Task: estimate the ML-DFT (r2SCAN) result for C12H22IPSi (#4).
Answer: ε_∞ (r2SCAN) 2.82

Task: estimate the ML-hybrid DFT (HSE06) result for Cs5PS4Cl2 (#38).
Answer: clamped-ion dielectric permittivity ε(∞) 2.83